1. SiGe5 (No. 36), As substituting for Ge: ML-r2SCAN with HSE06 band edges (remark: further charges may be stable) ε(0/+) − Ev 0.86 eV
2. NpMg2Cs2S6 (No. 12): ML-hybrid DFT (HSE06) estimated band gap 2.28 eV